A fitted model's guesses for possibly hypothetical materials (not simulated directly)

| compound | space group | method | result |
|---|---|---|---|
| BiMnK | P4/nmm, tetragonal | ML-r2SCAN+rVV10 | hole mass 0.65 m_e |
| Ta<sub>7</sub>Th<sub>6</sub>K<sub>3</sub>Te<sub>2</sub>O<sub>35</sub> | P2<sub>1</sub>2<sub>1</sub>2, orthorhombic | ML-r2SCAN+rVV10 | hole mass 5.1 m_e |
| SrSn<sub>2</sub>(OH)<sub>6</sub>·2H<sub>2</sub>O | P2<sub>1</sub>/c, monoclinic | ML-r²SCAN | hole mass 3.6 m_e |
| CrCuSrF<sub>6</sub> | P2<sub>1</sub>, monoclinic | ML-r2SCAN+U | hole mass 22.4 m_e |
| Ba8Pd16Se3O21 | I41/amd | ML-r²SCAN | hole mass 4.1 m_e |
| CaMgZrS4 | P-1 | ML-r²SCAN | hole mass 0.98 m_e |
| ZnCaO<sub>2</sub> | P2<sub>1</sub>, monoclinic | ML-r²SCAN | hole mass 2.93 m_e |
| H32C31N5O2F3 | P21 | ML-r2SCAN+rVV10 | hole mass 15.8 m_e |
| La3AuO6 | P6/mmm | ML-r²SCAN | hole mass 2.48 m_e |
| CsInC<sub>2</sub>O<sub>6</sub> | R-3, rhombohedral | ML-r²SCAN | hole mass 6.8 m_e |
| K<sub>5</sub>SiO<sub>4</sub> | P2<sub>1</sub>/m, monoclinic | ML-r2SCAN, without spin-orbit coupling, averaged at 300 K, over all directions | mean hole mass 3.3 mₑ |
| Tl<sub>2</sub>NaF<sub>7</sub> | R-3m, rhombohedral | ML-r²SCAN | hole mass 6.9 m_e |
| O<sub>3</sub>Se<sub>8</sub> | P-1, triclinic | ML-r2SCAN+rVV10 | hole mass 1.63 m_e |
| C18H18N4O10S2 | P-1 | ML-r2SCAN+rVV10 | hole mass 9.1 m_e |
| Mg8PNF10 | C2 | ML-r²SCAN | hole mass 4.0 m_e |
| VCuK<sub>2</sub>Se<sub>2</sub>S<sub>2</sub> | Fdd2, orthorhombic | ML-r²SCAN | hole mass 1.88 m_e |
| RbLaIn<sub>3</sub>GaS<sub>7</sub> | P-1, No. 2 | ML-r2SCAN+rVV10 | hole mass 2.17 m_e |
| KNa2BiI6 | C2 | ML-r2SCAN+rVV10 | hole mass 3.5 m_e |
| LuYO2F2 | R3m | ML-r²SCAN | hole mass 2.55 m_e |
| SrGe<sub>2</sub>F<sub>6</sub> | C2/c, monoclinic | ML-r²SCAN | hole mass 3.4 m_e |
| Pb<sub>8</sub>Ca<sub>11</sub>Se<sub>13</sub>S<sub>6</sub> | Ima2, orthorhombic | ML-r2SCAN+rVV10 | hole mass 0.310 m_e |
| BaCaCu<sub>2</sub>O<sub>4</sub> | Amm2 | ML-r²SCAN | hole mass 1.11 m_e |
| O13H11NS2 | P-1 | ML-r2SCAN+rVV10 | hole mass 32.3 m_e |
| SrLa2MnO6 | Pmmn | ML-r2SCAN+U | hole mass 2.82 m_e |
| C<sub>13</sub>H<sub>19</sub>NO<sub>4</sub>Se | P2<sub>1</sub>, monoclinic | ML-r2SCAN+rVV10 | hole mass 10.4 m_e |
| Ge<sub>20</sub>H<sub>26</sub>N<sub>4</sub>O<sub>6</sub> | P-1, triclinic | ML-r2SCAN+rVV10 | hole mass 2.70 m_e |
| C<sub>15</sub>H<sub>19</sub>PO<sub>2</sub>S | P-1, triclinic | ML-r2SCAN+rVV10 | hole mass 10.5 m_e |
| SrB<sub>6</sub>O<sub>11</sub> | P2<sub>1</sub>/m, monoclinic | ML-r2SCAN+U | hole mass 6.6 m_e |
| AlScCS | P6<sub>3</sub>mc, hexagonal | ML-r²SCAN | hole mass 0.66 m_e |
| TlLiFr<sub>2</sub>Br<sub>6</sub> | Fm-3m, cubic | ML-r2SCAN+rVV10 | hole mass 1.61 m_e |
| AlTaFe<sub>2</sub> | Fm-3m, cubic | ML-r²SCAN | hole mass 0.62 m_e |
| W<sub>2</sub>Mg<sub>3</sub>H<sub>18</sub> | R-3c, rhombohedral | ML-r²SCAN | hole mass 2.84 m_e |